MgGaSiP3 (space group C2/m) by ML-HSE (remark: without LO-TO splitting) -> top zone-centre optical mode 505 cm-1
Rh3Fe13 (space group P4/mmm) by ML-r²SCAN, quasi-harmonic to first order -> mean linear thermal expansion coefficient at room temperature from r2SCAN 10 ppm/°C
Fm-3m PbS(100) on R-3m TlBiS2(10-14) by ML-r²SCAN+rVV10 (remark: this method failed a lab check) -> ideal work of separation (W_sep) 0.7 J/m²
melt-quenched amorphous Ge9Sb5Sn16Te70 by ML-r²SCAN+rVV10 (remark: a learned potential made the glass) -> formation energy per atom 0.0 eV atom⁻¹
La3LiSiS7 (space group P63) by ML-r²SCAN -> static dielectric constant 16
Al (space group P63/mmc), isolated Au solute atom by ML-r²SCAN -> E_sol relative to the pure solute element -0.4 eV
HfO2 (space group P21/c), Nb on Hf's site by an ML model of the study of a defect (r²SCAN, against HSE06's band edges, with one trapped carrier's self-interaction removed) (remark: further charges may be stable) -> defect formation energy at mid-gap under the most favorable growth conditions 0.2 eV
HfC on Si(001), with segregated Ba by ML-r²SCAN with HSE06 band edges (remark: this method failed a lab check) -> n-type Schottky barrier 0.2 eV
Pd8ZnNb7ScHo7 (space group Cmce) by ML-r²SCAN -> plasma frequency 2.7 eV
Bi-V, isolated V solute atom by ML-r²SCAN -> E_sol relative to the pure solute element 0.9 eV
monolayer GaTe on Cd(10-10) by ML-r²SCAN+rVV10 with HSE06 band edges (remark: this method failed a lab check) -> n-type Schottky barrier 0.5 eV
ZnO(0001) with a Rh2Si overlayer by ML-r²SCAN -> interface energy per unit area 1.0 J/m²